Estimates, from a fitted model

Table. ML-estimated high-frequency dielectric constant.
PO2 = 2.6
MgGeP2 = 8
TlTe2Cl9 = 4.2
Tb2Si2S7 (Fd-3m, no. 227) = 5.9
manganese dihydride = 6.1
In0.1Ga0.9As = 11
Ho2CdI2Br6 = 3.8
Al0.64Tl0.013In0.117Ga0.23N = 4.6
Cs0.8Rb0.2F = 2.2
NaTi2O5 (Pmmn, no. 59) = 4.0
PtI = 9
Y0.8Er0.2Cl3 = 2.9
Si2H18C6O (C2/c, no. 15) = 2.3
Y0.62VBi0.38O4 = 4.7
Cs2GeTe4 (C2/m, no. 12) = 6.3
CaP2O5 = 2.7
Ti(TeO3)2 (P21/c, no. 14) = 4.7
Ag5.8Ba6Sn1.2S16 = 5.7
Al2Fe3Ge3O12 = 3.6
PrBiO3 = 5.4
CsTaAl2O6 = 3.0
KAgTe2 = 9
Bi0.21Y0.79PO4 = 3.2
MnFeF5 = 2.4